Estimates for ideal, clean interfaces

Q: What does estimated r²SCAN+rVV10 give for Co(111) [Fm3̄m] on top of NdSe(100) [Fm3̄m]?
A: The work of separation per unit area is 2.1 J/m^2.

Q: What does estimated r²SCAN+rVV10 give for Pm-3m PrB6(111) on Pm-3m TiRu(110)?
A: The work of separation per unit area is 3.2 J/m^2.

Task: estimate the estimated r²SCAN+rVV10 result for YPd₃(100) [Pm3̄m] on top of LaPt₂(111) [Fd3̄m].
Answer: work of separation per unit area 3.5 J/m^2

Task: estimate the estimated r²SCAN+rVV10 result for SiS₂(010) [Ibam] on top of Si(100) [Fd3̄m].
Answer: work of separation per unit area 0.3 J/m^2

Task: estimate the estimated r²SCAN+rVV10 result for YZn(110) [Pm3̄m] on top of NdZn(111) [Pm3̄m].
Answer: work of separation per unit area 2.2 J/m^2

Task: estimate the estimated r²SCAN+rVV10 result for LaCd(110) [Pm3̄m] on top of AlAs(110) [F4̄3m] (remark: this method failed a lab check: work of separation).
Answer: work of separation per unit area 1.8 J/m^2

Task: estimate the estimated r²SCAN+rVV10 result for CoPt(001) [P4/mmm] on top of Cu₂SiSe₃(010) [Cc] (remark: this method failed a lab check: work of separation).
Answer: work of separation per unit area 2.8 J/m^2

Q: What does estimated r²SCAN+rVV10 give for P6/mmm HfB2(10-11) on P63/mmc Zr(0001)?
A: The work of separation per unit area is 4.4 J/m^2.